Machine-learning estimates, not calculations

| formula | space group | system | theory | remark | result |
|---|---|---|---|---|---|
| 4H-SiC | P63mc | substitutional I on the Si sublattice paired with S replacing a C atom | ML-estimated HSE06 | shallow levels aren't counted | location of ε(+2/+1) above the valence band edge 1.36 eV |
| polar orthorhombic HfO2 | - | complex of the La-on-Hf substitution and an interstitial Fe atom at nearest-neighbour separation | surrogate HSE06 | shallow levels aren't counted | transition level below conduction band (-1/-3) 0.6 eV |